Surrogate-model predictions

{"formula": "polar orthorhombic HfO2", "sg": "Pca21", "case": "O vacancy in the first coordination shell of a single Lu atom replacing Hf", "xc": "estimated HSE06", "fixed-charge binding energy for Lu_Hf(-1) + v_O(+2) → Lu_Hf–v_O(+1) [eV]": 0.72}